Q: What does ML-r²SCAN give for Cs5As2 (Ibam)?
A: The λ × ρ0 is 142 ×10⁻¹⁶ Ω m².

Task: estimate the ML-r2SCAN+rVV10 result for Cs2BaLiReN4 (P-1).
Answer: D_calc 5.75 g/cm^3